Read every value below as a machine-learned estimate of what the stated method would give, not as a calculation or measurement. Some random noise has been added.

ML-estimated r2SCAN+rVV10 | the Co(0001)/ZrSiO$_{4}$(100) interface with S at 7.6 atoms per nm² (remark: this method failed a lab check: a work of adhesion's change between two substrates) | relaxed film-substrate work of separation | about 0.51 J/m2
According to ML-estimated r2SCAN+rVV10, the interfacial work of separation for the Pb(111)/Ti-terminated Ti$_{2}$AlC(0001) stack with S at a coverage of 0.43 ML between the layers (remark: this method has passed no lab check, and failed one on pairs that react) equals 1.06 J/m2.
For reference, the ML-estimated r2SCAN+rVV10 relaxed interfacial work of separation for TiN(001) on B-terminated Ta$_{2}$B(001) with S at 2.2 atoms per nm² where the two meet (remark: this method has passed no lab check, and failed one on pairs that react) is about 1.00 J/m2.
As for the La(111)/Hf-terminated SrHfO$_{3}$(010) junction incorporating an amount of H equivalent to 2.33 ML (remark: this method failed a lab check: a work of adhesion's change between two substrates), the relaxed separation work with ML-estimated r2SCAN+rVV10 comes out at 1.30 J/m2.
For reference, the ML-estimated r2SCAN+rVV10 interfacial work of separation for Pt(111) bonded to O-terminated PtCoO$_{2}$(0001) with B at a dose of 6.3e14 cm^-2 in between (remark: this method has passed no lab check, and failed one on pairs that react) is about 3.9 J/m2.
With exchange and correlation described by ML-estimated r2SCAN meta-GGA, the relaxed separation work for Sb(0001)/B-terminated ScB$_{2}$(11$\bar{2}$1) with N at 2.00 monolayer coverage between film and substrate (remark: not checked against measurements) is about 0.0 J/m2.
When the Co(0001)-on-LiF(001) interface carrying an amount of Zr equivalent to 0.58 ML (remark: this method failed a lab check: a work of adhesion's change between two substrates) is treated with ML-estimated r2SCAN+rVV10, the work of separation (relaxed, with the impurity staying on whichever surface gives the lower energy) is 0.69 J/m2.
The relaxed interfacial work of separation for Ni(111) bonded to baddeleyite-type ZrO$_{2}$(111) with 9.1 atoms/nm² of H in between (remark: not checked against measurements), according to ML-estimated r2SCAN meta-GGA, is 0.4 J/m2.
